amorphous Zr78Si22 oxynitride with 11% N by ML-r2SCAN+rVV10 (remark: a learned potential made the glass) -> elastic modulus 128 GPa
Ba7Cl2H12 in P-6, No. 174 by ML-r²SCAN -> electron effective mass m* 2.00 m0
Ge2RuS6(11-1) slab in C2/c, No. 15, from the bulk band edges by ML-r²SCAN -> ionization potential 5.79 eV
Cr3Ir12V in P4/mmm, No. 123 by ML-HSE -> predicted band gap 0.00 eV
face-centered cubic rhodium, dilute In impurity by ML-r²SCAN -> solution energy relative to the elemental solute -0.41 eV
Al2CdN4Si in Cmc21, No. 36 by ML-r2SCAN+rVV10 -> mh 1.49 m0
CaMgTi2O6 in Pnma, O vacancy by ML-DD-RSH-CAM (remark: further charges may be stable) -> (−1/0) CTL above the VBM 4.93 eV
rhombohedral Bi(01-12)/PbFCl-type LaSF(001) by ML-r2SCAN+rVV10 (remark: this method failed a lab check) -> work of separation per unit area 0.36 J/m^2
WRh3 contact to H-terminated diamond(100) by ML-r²SCAN -> interfacial energy 2.68 J/m^2
C5Ta3Ti3(112) slab in Cm, No. 8 by ML-r²SCAN -> electron work function 3.88 eV
GaAs0.0625Sb0.9375–GaAs0.8125Sb0.1875 heterointerface grown on CdTe(001) by ML-HSE06+SOC (remark: this method failed a lab check) -> valence band offset Ev(GaAs0.0625Sb0.9375) − Ev(GaAs0.8125Sb0.1875) 0.05 eV
CaCu2Ge2 in I4/mmm by ML-r²SCAN -> electron-phonon resistivity at 300 K 10.2 micro-ohm cm
Y2RuIn6 in I-42m by ML-r²SCAN -> ωp 3.06 eV
CaCrO7P2(001) slab in P21/c, No. 14, from the bulk band edges by ML-r2SCAN+U -> ionization potential 5.16 eV
Cl21LuPb6Pt3 in P21, No. 4 by ML-r2SCAN+rVV10 -> predicted band gap 2.14 eV
AsMg5N5 in Pbcm, No. 57 by ML-r²SCAN -> electron effective mass m* 0.29 m0